Properties predicted by machine learning for real and hypothetical materials (not calculations).

According to ML-r2SCAN, K₂ZnGe₂O₆ (#43) (remark: without LO-TO splitting) has a highest zone-center phonon frequency of 847 cm-1.
According to ML-r2SCAN, PmGeS₃ (#14) (remark: without LO-TO splitting) has a highest zone-center phonon frequency of 429 cm-1.